Estimated by a model fitted to DFT

Nb on Hf's site next to P on Hf's site in monoclinic HfO2 was studied in ML-HSE06, where its binding energy (positive if they attract) (Fermi level at the host's own trapped hole's level) equals 0.23 eV.